{"compound": "MnGaSn6", "space_group": "#123", "method": "ML-r²SCAN", "imaginary part of the dielectric constant due to interband transitions at 5 eV": 3.3}
{"compound": "SrEu2Zn", "space_group": "P4/mmm", "method": "ML-r²SCAN", "imaginary part of the dielectric constant due to interband transitions at 5 eV": 3.2}
{"compound": "VRh6Si", "space_group": "P4/mmm", "method": "ML-r²SCAN", "imaginary part of the dielectric constant due to interband transitions at 5 eV": 6.6}
{"compound": "MgIr2Ge2", "space_group": "#139", "method": "ML-r²SCAN", "imaginary part of the dielectric constant due to interband transitions at 5 eV": 10}
{"compound": "PdLa3Te6", "space_group": "#148", "method": "ML-r²SCAN", "imaginary part of the dielectric constant due to interband transitions at 5 eV": 7.9}
{"compound": "MgInSi", "space_group": "#2", "method": "ML-r²SCAN", "imaginary part of the dielectric constant due to interband transitions at 5 eV": 4.0}
{"compound": "Ti4CuN2", "space_group": "#63", "method": "ML-r²SCAN", "imaginary part of the dielectric constant due to interband transitions at 5 eV": 8.4}
{"compound": "IrPt4P2", "space_group": "#136", "method": "ML-r²SCAN", "imaginary part of the dielectric constant due to interband transitions at 5 eV": 9}
{"compound": "Sc2SiN2", "space_group": "P4/nmm", "method": "ML-r²SCAN", "imaginary part of the dielectric constant due to interband transitions at 5 eV": 6.8}
{"compound": "HfRhPdSi", "space_group": "#216", "method": "ML-r²SCAN", "imaginary part of the dielectric constant due to interband transitions at 5 eV": 13}
{"compound": "Pt4Zn2InGe", "space_group": "#123", "method": "ML-r²SCAN", "imaginary part of the dielectric constant due to interband transitions at 5 eV": 7.4}
{"compound": "SrCaSc4Ga9Co", "space_group": "#164", "method": "ML-r²SCAN", "imaginary part of the dielectric constant due to interband transitions at 5 eV": 8.0}
{"compound": "Sc2Zn6Ge3", "space_group": "#189", "method": "ML-r²SCAN", "imaginary part of the dielectric constant due to interband transitions at 5 eV": 7.9}
{"compound": "BaHo4HfGa2FeRh8", "space_group": "#8", "method": "ML-r²SCAN", "imaginary part of the dielectric constant due to interband transitions at 5 eV": 8.2}
{"compound": "Sr3Ca8In10Sn3Ir", "space_group": "#63", "method": "ML-r²SCAN", "imaginary part of the dielectric constant due to interband transitions at 5 eV": 5.0}
{"compound": "La2Cu4AlSi3", "space_group": "Immm", "method": "ML-r²SCAN", "imaginary part of the dielectric constant due to interband transitions at 5 eV": 9}
{"compound": "Ca3Pd2Ag", "space_group": "#223", "method": "ML-r²SCAN", "imaginary part of the dielectric constant due to interband transitions at 5 eV": 3.6}
{"compound": "Y8Si2GeBiSb2P2", "space_group": "#164", "method": "ML-r²SCAN", "imaginary part of the dielectric constant due to interband transitions at 5 eV": 9}
{"compound": "Sc4Ir3", "space_group": "R-3", "method": "ML-r²SCAN", "imaginary part of the dielectric constant due to interband transitions at 5 eV": 14}
{"compound": "Pt9Mg2Ag", "space_group": "#123", "method": "ML-r²SCAN", "imaginary part of the dielectric constant due to interband transitions at 5 eV": 4.8}
{"compound": "Y2AlSi2", "space_group": "#127", "method": "ML-r²SCAN", "imaginary part of the dielectric constant due to interband transitions at 5 eV": 8.3}
{"compound": "Ti4AuTe3", "space_group": "#65", "method": "ML-r²SCAN+rVV10", "imaginary part of the dielectric constant due to interband transitions at 5 eV": 10}
{"compound": "Sc5Ir4Ni", "space_group": "#123", "method": "ML-r²SCAN", "imaginary part of the dielectric constant due to interband transitions at 5 eV": 16}
{"compound": "CoIr3", "space_group": "#139", "method": "ML-r²SCAN", "imaginary part of the dielectric constant due to interband transitions at 5 eV": 6.8}